Values estimated by a neural network for materials that may not exist (not first-principles results):

With ML-r²SCAN, we obtain for amorphous Si66Y25Al9 oxynitride with 37% N (remark: a learned potential made the glass) a formation energy per atom of -2.41 eV/atom.